According to ML-r²SCAN+rVV10, WSe2 monolayer contacted by CoSi2(111) has a work of adhesion W_adh for rigid separation of 0.38 J m⁻².